Values estimated by a neural network for known or invented materials:

ML-r²SCAN run on Hf3ON3 [I-43m, No. 217] finished: cohesive energy with spin-orbit coupling = 7.23 eV/atom